compound  method  electron barrier [eV]
CuZn (110) on KTaO3 (110)  ML-r2SCAN+rVV10 with HSE06 band edges  -0.34